Machine-learned estimates follow: all values approximate what the named method would give, and none is a calculation or measurement. Some random noise has been added.

ML-HSE06 puts the binding energy for a complex of Ni on the Zr sublattice and an empty Si lattice site at nearest-neighbour separation in ZrSiO4 (remark: all defects neutral) at about 3.56 eV.
If you need the pairwise binding energy for a complex of C at an interstitial site and the Sb-on-S substitution at nearest-neighbour separation in bulk 2H-MoS2 (remark: all defects neutral), ML-HSE06 gives about 0.2 eV.
In ML-HSE06, the defect-pair binding energy (all species neutral, positive for attraction) associated with La2O3 with the Ru_i defect sitting right next to an interstitial Pt atom is 1.3 eV.
Property: pair binding energy; system: a single Bi atom replacing O and the Li_i defect on neighbouring sites in monoclinic HfO2 (remark: all defects neutral); ML-HSE06 value: 2.62 eV.
Checked the ML-HSE06 binding energy (energy released when two neutral defects form a neutral pair) for a pair of adjacent defects in crystalline InGaZnO4, with Ga and Zn ordered in rows comprising substitutional Hf on the Zn site and a single Zn vacancy and got 4.5 eV.
For the pair stabilization energy (energy saved by combining two neutral defects into a neutral complex) of a complex of As on the O sublattice and a single Pd interstitial at nearest-neighbour separation in rock-salt MgO, ML-HSE06 yields about 4.91 eV.
For the pairwise binding energy for Al at an interstitial site in the first coordination shell of a single Li interstitial in AlN (P63mc) (remark: all defects neutral), the ML-HSE06 value is 0.7 eV.
Note that the ML-HSE06 association energy (energy released on pairing, with all species neutral) for the nearest-neighbour pair of the Cr_i defect and one Na atom in an interstitial position in SrTiO3 is 0.7 eV.
System: 4H-SiC containing the B_i defect and a single Cl atom replacing C as nearest neighbours; functional: ML-HSE06; neutral complex binding energy: 0.54 eV.
The ML-HSE06 result for the pair dissociation energy (energy needed to split the neutral pair into isolated neutral defects) of a vacant O site and Ga on the Zr sublattice side by side in HfZrO4 is 3.9 eV.
Question: For the Ni interstitial paired with H occupying one O site at nearest-neighbour distance in monoclinic HfO2, what is the neutral-pair binding energy in ML-HSE06? Answer: 2.9 eV.
The value we adopt for the ML-HSE06 binding energy of a defect pair in orthorhombic Si2N2O with an extra Ta atom between lattice sites next to the Ti-on-N substitution (remark: all defects neutral) is 4.3 eV.
The defect-pair binding energy (all species neutral, positive for attraction) for an extra B atom between lattice sites taken up by an empty As lattice site in GaAs, according to ML-HSE06, is 4.3 eV.
When the nearest-neighbour configuration of one Nb atom in place of a host Al atom and Te on the As sublattice in AlAs (F-43m) is treated with ML-HSE06, the pair dissociation energy (energy needed to split the neutral pair into isolated neutral defects) is 0.39 eV.
